compound, symmetry, method, result
intermetallic Sc₆Rh₅Ga, Immm, ML-r2SCAN, interband contribution to ε2 at 1.25 eV 22
Ru₃₃GeSi₁₄, F222, ML-r2SCAN, DOS(EF) 0.7 per eV per atom
Zn4OF6, P42/nmc, ML-r2SCAN+SOC, r2SCAN Eg w/ SOC 3.5 eV
AgCu₂Se₂ (silver copper selenide), P-42₁m, ML-r2SCAN, luminous transmittance T_lum for a 10 nm thin film 74 %
CaTi(AsO4)2, C2/m, ML-HSE06, predicted smallest direct gap 4.1 eV
Sr₂HgSi₂O₇, P-42₁m, ML-r2SCAN, magnitude of the hydrostatic piezoelectric coefficient dh 0.0 pC/N
Ca2CuAs, P4/mmm, ML-r2SCAN, solar absorptance αs (opaque) 54 %
Te₄Ag₃O₄Se₄, I-42m, ML-r2SCAN, maximum plasma frequency 2.7 eV
Cd₃Ta₆O₁₁ (cadmium tantalum oxide), P-3m1, ML-r2SCAN+rVV10, volume per atom 13 Å³ per atom
Ba₂CoRhO₆ (barium cobalt rhodium oxide), P2/c, ML-r2SCAN+U, universal anisotropy index A^U 0.4
intermetallic SrYCu₄, Immm, ML-r2SCAN, DOS(EF) 0.57 per eV per atom
Ba₃SrMn₃FeF₁₆, P-1, ML-r2SCAN, predicted smallest direct gap 1.8 eV